Surrogate-model predictions for known or invented materials (not calculations).

Calculations on P6₃/m Si₃N₄ (0001) on top of Imma SiB₃ (110) with ML-r2SCAN+rVV10 (remark: this method failed a lab check) yield a work of separation of 3.36 J/m².